Machine-learning estimates for possibly hypothetical materials (not simulated directly)

1. Li2MnUSe4 (space group #10): ML-r2SCAN m_h* 1.5 m_0
2. (112) SrLi2MgAlP3 surface (space group #82): ML-LDA ionisation energy 4.3 eV
3. Rb3Zr8In4 (space group Immm), (112) surface: ML-r2SCAN workfunction 2.9 eV
4. MgHgSe2 (space group #115), interstitial H atom: ML-r²SCAN+rVV10 with HSE06 band edges (remark: further charges may be stable) donor level (+1/0) above E_v 1.5 eV
5. double-layer TaRhTe4: ML-r²SCAN+rVV10 (remark: this method failed a lab check) interlayer separation energy 0.36 J/m2
6. Pr3TaO4Br6 (space group #176): ML-r²SCAN+rVV10 (remark: 4f levels left out) predicted bandgap 3.4 eV
7. MgH2P2O7 (space group #15): ML-HSE06 predicted bandgap 7.9 eV
8. Na4Mg12Sb2P6HCl3 (space group #2): ML-r²SCAN+rVV10 m_h* 1.2 m_0